A fitted model's guesses for real and hypothetical materials (not simulated directly)

compound  space group  case  functional  remark  result
amorphous Al21In19Ni7Se53  -  -  ML-r²SCAN+rVV10  a learned potential made the glass  Young's modulus 41.0 GPa
C8H17B10NO  #4  evaluated at temperature T = 300 K  ML-r²SCAN+rVV10  -  phonon thermal conductivity of the isotopically pure crystal 1.71 W/(m K)
amorphous Hf63Al29Ni6Ca2 oxynitride with 5% N  -  -  ML-r²SCAN+rVV10  a learned potential made the glass  density (d) 7.83 g cm⁻³
amorphous Hf0.73Si0.18Sc0.09O1.521N0.29  -  -  ML-r²SCAN+rVV10  a learned potential made the glass  density (d) 8.00 g cm⁻³
Cr4BeBa6Se13  #3  -  ML-HSE06  -  estimated band gap 1.26 eV
Tm5Sn3Se  P63/mcm  (0001) surface  ML-LDA  -  surface energy γ 1.24 J/m2
ZnW2V  #71  (011) slab  ML-r2SCAN  -  surface energy γ 2.76 J/m2
Fr2Si9Sb4P12Rh3  I-4  (101) surface  ML-r2SCAN  -  r2SCAN-calculated adsorption energy E_ads for COOH -1.52 eV
CuAl5TeS7  P-3m1  -  ML-HSE06  -  optical permittivity ε_opt 5.55
ZnBa2TeO6  #12  temperature: 300  ML-r2SCAN  -  mean κ_lat at 300 K with no phonon–isotope scattering (r2SCAN phonon BTE) 1.95 W/(m K)
MnHgBr4  #112  -  ML-r²SCAN+U+rVV10  -  conduction-band effective mass 0.40 m_e
amorphous 94.2TiO2-5.8Al2O3 (mol%)  -  -  ML-r²SCAN with HSE06's shift  a learned potential made the glass; this method failed a lab check  estimated optical band gap E_g from the Tauc plot 4.02 eV
amorphous 58.7Al2O3-41.3ZrO2 (mol%)  -  -  ML-r²SCAN+rVV10  a learned potential made the glass  energy of formation -3.35 eV atom⁻¹
amorphous Si0.65La0.35O1.238N0.391  -  -  ML-r2SCAN  a learned potential made the glass  estimated bandgap with tail states 3.45 eV
Rh2IrSn4  C2/m  -  ML-r2SCAN  -  estimated band gap 0.00 eV
LiErS2  #62  S-site vacancy, in the growth regime where the defect forms most readily  ML-r²SCAN with HSE06 band edges  further charges may be stable  formation energy for E_F in the middle of the band gap 0.54 eV
WMoHf2O10  #176  -  ML-r²SCAN+rVV10  -  bulk modulus 60 GPa
Cu3Zn6Y2LaTe12  #7  -  ML-r²SCAN+rVV10, without spin-orbit coupling, over all directions  -  conduction-band effective mass 0.59 m_e
YIr6Ag  P4/mmm  -  ML-r2SCAN  -  formation energy -0.10 eV atom⁻¹
LaPd6Si3  P-6m2  -  ML-r2SCAN  -  formation energy -0.78 eV atom⁻¹
AuLaO3  #164  -  ML-r2SCAN  -  ε_s 13.8
La2Cu2TePb2Se  #1  (1-32) slab  ML-PBEsol  -  work function 3.61 eV
bilayer PbSb2S4  -  -  ML-r²SCAN+rVV10  this method failed a lab check  interfacial work of separation 0.290 J/m2
ZnNi3  #139  (112) slab  ML-RPBE  -  RPBE adsorption energy of CH3 0.76 eV